Machine-learning estimates, not calculations

formula & space group & system & functional & result \\
\hline
HfO2 & Pca21 & Sc on Hf's site next to interstitial Li & ML-hybrid DFT (HSE06) & binding energy E$_b$ (Sc$_{Hf}^{-1}$ + Li$_{i}^{-1}$ -> (Sc$_{Hf}$-Li$_{i}$)$^{-2}$, energy released on pairing) 0.1 eV \\
3C-SiC & F-43m & Cl on C's site next to interstitial Si & ML-estimated hybrid DFT (HSE06) & binding energy E$_b$ (Cl$_{C}^{+1}$ + Si$_{i}^{0}$ + e⁻ -> (Cl$_{C}$-Si$_{i}$)$^{0}$, energy released on pairing) 1.65 eV \\
C & Fd-3m & Al on C's site next to interstitial Ni & ML-hybrid DFT (HSE06) & binding energy E$_b$ (Al$_{C}^{-1}$ + Ni$_{i}^{+1}$ -> (Al$_{C}$-Ni$_{i}$)$^{0}$, energy released on pairing) 1.91 eV \\
alpha-Al2O3 & R-3c & Ga on Al's site next to interstitial Co & ML-estimated hybrid DFT (HSE06) & binding energy E$_b$ (Ga$_{Al}^{0}$ + Co$_{i}^{-1}$ -> (Ga$_{Al}$-Co$_{i}$)$^{-1}$, energy released on pairing) 1.25 eV \\
diamond cubic Si & #227 & cobalt–phosphorus defect pair (CoSi–PSi) & ML-hybrid DFT (HSE06) & binding energy E$_b$ (Co$_{Si}^{0}$ + P$_{Si}^{+1}$ -> (Co$_{Si}$-P$_{Si}$)$^{+1}$, energy released on pairing) 0.39 eV \\
zincblende GaAs & - & sulfur–iron defect pair (S$_{As}$–Fe$_{i}$) & estimated hybrid DFT (HSE06) & binding energy E$_b$ (neutral pair from neutral constituents, energy released on pairing) 0.07 eV \\
β-Si3N4 & P63/m & Si on N's site next to Sn on Si's site & ML-predicted hybrid DFT (HSE06) & binding energy E$_b$ (Si$_{N}^{+1}$ + Sn$_{Si}^{0}$ -> (Si$_{N}$-Sn$_{Si}$)$^{+1}$, energy released on pairing) 0.69 eV \\
tetragonal GeO$_2$ & - & chlorine–nitrogen defect pair (Cl$_{O}$–N$_{i}$) & ML-hybrid DFT (HSE06) & binding energy E$_b$ (Cl$_{O}^{+1}$ + N$_{i}^{+2}$ -> (Cl$_{O}$-N$_{i}$)$^{+3}$, energy released on pairing) -1.17 eV \\
wurtzite GaN & - & lithium–chromium defect pair (Li$_{Ga}$–Cr$_{i}$) & ML-predicted hybrid DFT (HSE06) & binding energy E$_b$ (neutral pair from neutral constituents, energy released on pairing) 6.13 eV \\
monoclinic ZrO$_2$ & #14 & fluorine–potassium defect pair (F$_{O}$–K$_{i}$) & surrogate hybrid DFT (HSE06) & binding energy E$_b$ (F$_{O}^{0}$ + K$_{i}^{0}$ -> (F$_{O}$-K$_{i}$)$^{0}$, energy released on pairing) 0.43 eV \\
wurtzite AlN & - & arsenic–tin defect pair (AsN–SnAl) & ML-estimated hybrid DFT (HSE06) & binding energy E$_b$ (E$_F$ = E$_v$ + E$_g$/2, energy released on pairing) 0.24 eV \\
α-quartz SiO$_2$ & - & antimony–selenium defect pair (SbSi–SeO) & ML-hybrid DFT (HSE06) & binding energy E$_b$ (Sb$_{Si}^{+1}$ + Se$_{O}^{0}$ -> (Sb$_{Si}$-Se$_{O}$)$^{+1}$, energy released on pairing) 0.84 eV \\